Estimates, from a fitted model

Columns: ML-estimated Debye characteristic temperature [kelvins]; ML-estimated shear modulus [GPa]; ML-estimated thermal conductivity [W/(m K)]; ML-estimated fusion temperature [K]
Mo₀.₉W₀.₁O₂ | 555 98 12.1 1800
Sn₀.₉In₀.₁Pt₃ | 247 66 7.2 1600
RbGe₂Au₃ | 156 17.9 12.4 900
Hf0.9Zr0.1Si2 | 475 101 22.0 2000
SnTaSe₂ | 193 26.1 12.1 1400
NaLuW₂O₈ | 315 41.1 2.85 1500
F2 | 157 3.52 2.33 78
In₈Os₄Tm | 253 56 7.5 1500
W₂Mo₃Si₃ | 510 133 15.7 2400
In₅Sn₅Ca₄ | 200 20.3 15.9 920
Co₇Ta₃ | 387 99 12.0 1800
Bi₂CoRb₃ | 115 7.4 0.76 850
Ca3.61Eu0.39Sn3Ge4 | 241 25.2 10.1 1100
GdGePt₂ | 232 51 11.1 1800
Fe₂PrSrO₅ | 428 68 3.22 1800
Fe₃Zr | 400 67 16.2 1700